Estimates, from a fitted model

Columns: ML-estimated fundamental band gap [eV]; ML-estimated Debye temperature θ_D [K]; ML-estimated formation enthalpy [eV/atom]
Tl2Be2Cs4TeSe4: 2.13, 130, -1.0
Co(BrO3)2: 3.73, 250, -0.27
TiBiO3: 2.53, 360, -2.3
Si12H3BO12Ru4: 3.01, 440, -1.6
Ga2BaSiO6: 5.17, 460, -2.8
KTbSe3.92S0.08: 1.72, 210, -1.3
PdRb2P2Se6: 1.68, 150, -0.67
Ga2ZnHfSr5O11: 4.65, 410, -2.9
GeOS: 3.98, 300, -1.2
Ge0.72Zr0.28O2: 5.11, 650, -2.5
KBi2S4: 1.28, 170, -0.60
Mn0.03TePb0.97: 0.34, 170, -0.36
P42/mnm Ti0.93Fe0.07O2: 2.86, 730, -3.2
CdCl1.8I0.2: 5.12, 170, -1.3
Cu2Ca0.92Cd0.08O2: 3.17, 310, -1.6
TbGeBrO3: 4.62, 330, -2.7
NiICl: 2.36, 160, -0.66
Ibam ZnCs2Se2: 3.50, 140, -1.3
TlBr2IO2: 2.77, 130, -0.54
TaNbCr1.8Al0.2O8: 2.60, 560, -2.8
SrBiBr0.98Cl0.02O2: 3.37, 210, -2.1
Y1.2Gd0.8Br3: 0.82, 180, -1.8
Al0.83Ga0.17N: 5.39, 860, -1.5
Pbam Zn2.2Sn0.8O4: 3.29, 450, -1.9